These calculated values have been blurred a little, so none is exact.

[approximate DFT (r2SCAN)] The interfacial segregation energy relative to bulk Si0.5Ge0.5 for S incorporated on Ge or Si sites at the boundary between the Si0.5Ge0.5 layer and the underlying Si(110) (1.19·10¹⁴ at./cm²) (remark: the alloy is an ordered stand-in) is about 0.00 eV.
Density functional theory with approximate DFT (r2SCAN) puts the interfacial segregation energy relative to bulk In0.5Al0.5As for substitutional Sn on the Al, Ga or In site at the In0.5Al0.5As/In0.5Ga0.5As(001) heterointerface (1.44·10¹⁴ at./cm²) at about -0.10 eV.
Approximate DFT (r2SCAN) | a substitutional Mg impurity (Al or Ga site) at the Al0.5Ga0.5As/GaAs(001) interface (1.56·10¹⁴ at./cm²) | interfacial segregation energy relative to bulk GaAs | 0.04 eV
Approximate DFT (r2SCAN) puts the interfacial segregation energy relative to bulk GaAs for F_i at the In0.5Ga0.5P/GaAs(001) heterointerface (0.78·10¹⁴ at./cm²) at about -0.23 eV.
Turning to the sodium interstitial defect at the interface formed by Si0.5Ge0.5 on the (001) face of silicon (1.69·10¹⁴ at./cm²) (remark: the alloy is an ordered stand-in), the approximate DFT (r2SCAN) interfacial segregation energy relative to bulk Si0.5Ge0.5 amounts to about 0.1 eV.
The predicted ΔE_seg (bulk Ge → interface) for C in place of Ge at the interface of GaAs on Ge(001) (1.55×10¹⁴ per cm²), using approximate hybrid DFT (HSE06), is about -0.34 eV.
For the ΔE_seg (bulk Si → interface) of interstitial chlorine at the interface of germanium grown on (111)-oriented silicon (1.95·10¹⁴ at./cm²) (remark: another sort of site lies lower), approximate DFT (r2SCAN) yields -0.30 eV.
When a substitutional Cd impurity (Ga or In site) at the In0.25Ga0.75N/GaN(0001) interface (2.85·10¹⁴ at./cm²) (remark: a nearly equal site gives another shift) is treated with approximate hybrid DFT (HSE06), the interfacial segregation energy relative to bulk In0.25Ga0.75N is about 0.0 eV.
For the interfacial segregation energy relative to bulk Si0.5Ge0.5 for Ga incorporated on Ge or Si sites at the boundary between the Si0.5Ge0.5 layer and the underlying Si(001) (1.69·10¹⁴ at./cm²) (remark: the alloy is an ordered stand-in), the approximate hybrid DFT (HSE06) value is 0.1 eV.
Approximate DFT (r2SCAN) puts the ΔE_seg (bulk Ge → interface) for substitutional C on Ge or Si sites at the Ge/Si0.25Ge0.75(001) interface (1.59·10¹⁴ at./cm²) (remark: the alloy is an ordered stand-in) at about -0.14 eV.
Property: ΔE_seg (bulk Ge → interface); system: the GaAs/Ge(001) heterojunction with C replacing an interfacial Ge atom (0.78·10¹⁴ at./cm²); approximate DFT (r2SCAN) value: about -0.37 eV.
